# Neural-network predictions for known or invented materials (not calculations)

At the ML-r2SCAN level, PtCu22Mg4 (space group F-43m, cubic) shows a cohesive energy per atom of 3.71 eV per atom.
According to ML-r2SCAN, Sc2Zn5Ga3 (space group P-4m2, tetragonal) has an ε″ (interband, 0.75 eV) of 34.4.
According to ML-r2SCAN, Al12Cd9Sb4Pt3 (space group C2, monoclinic) has a heat of formation with spin-orbit effects included of -0.26 eV per atom.
At the ML-r²SCAN+rVV10 level, C12H26Br2ZrTa6O8 (space group P-1, triclinic) shows a θD of 230 K.
According to ML-r2SCAN, SrCa8La2Ge3Pd12 (space group P21/c) has a ρ of 6.39 g cm⁻³.
According to ML-r2SCAN, Y2RuPt3Si4 (space group P-4m2) has a maximum plasma energy ħω_p of 4.72 eV.
According to ML-r2SCAN, Sr3Te3PtAu4 (space group R3m, rhombohedral) has a visible transmittance T_vis at a film thickness of 10 nm of 41.3 %.
According to ML-r2SCAN, Mg3Pb6Al (space group Immm, orthorhombic) has a C_abs/V of a small sphere in water (400–700 nm) of 10.1 μm²/μm³.
According to ML-r²SCAN+U, LuScMnPbO7 (space group P21) has an average sound velocity of 3.72 km s⁻¹.
According to ML-r²SCAN+rVV10, MgP2Se6 (space group C2) (at 300 K) has a κL along c of 1.41 W/m-K.
According to ML-r2SCAN, Y3NiAg2In3 (space group P-62m, hexagonal) has a ν of 0.307.
According to ML-r2SCAN, Ti2FePt5 (space group Pbam, orthorhombic) has a C_abs/V of a small sphere in water (400–700 nm) of 7.30 μm²/μm³.
At the ML-r²SCAN with HSE06 band edges level, N on O's site in K6Si2O7 (space group P21/c) (in the growth that favours it most) (remark: further charges may be stable) shows a formation energy E_f of the defect with charge +1 for a Fermi level at the top of the valence band of 0.72 eV.
At the ML-r2SCAN level, Zn6Cu2P4Rh3 (space group P4_2/mmc, tetragonal) shows a Re(ε) at 633 nm of 5.3.
At the ML-r²SCAN+rVV10 level, AgSn2SeS3 (space group R-3m, rhombohedral) shows an elastic modulus c11 of 86 GPa.
According to ML-r²SCAN+rVV10, Zn3Al2Se6 (space group R3, rhombohedral) (at 300 K) has a phonon thermal conductivity (κph) of 6.6 W/m-K.
At the ML-r2SCAN level, TaNb6Ge (space group R-3m, rhombohedral) shows a magnetic moment per atom of 0.000 Bohr magnetons per atom.
At the ML-HSE06 level, B2ZnFeO6 (space group R3, rhombohedral) shows a predicted band gap including spin-orbit coupling of 0.91 eV.
According to ML-r²SCAN+rVV10, Fm-3m Co2FeAl(111) on P63/mmc Ta4AlC3(0001) has a contact potential Vc of -0.71 eV.
At the ML-r2SCAN level, CaNiBi3Ge (space group I4mm, tetragonal) shows an ε″ (interband, 5 eV) of 6.19.
At the ML-r2SCAN level, Ca2Ba (space group Pnma, orthorhombic) shows a CIELAB lightness of 85.6.
According to ML-r²SCAN+rVV10, the (011) surface of C8H12Cu2O8As2 (space group P21/c) has a predicted surface gap of 0.79 eV.
At the ML-r²SCAN+rVV10 with HSE06 band edges level, the Ta (110) [Im-3m]/Ba2MgWO6 (110) [Fm-3m] contact (remark: this method failed a lab check) shows an EF − Ev at the interface of 4.06 eV.
According to ML-r²SCAN+rVV10, a film of Sn (100) on TiB (210) (remark: this method failed a lab check) has an adhesion energy Wad (capped at twice the metal's surface energy) of 1.18 J/m².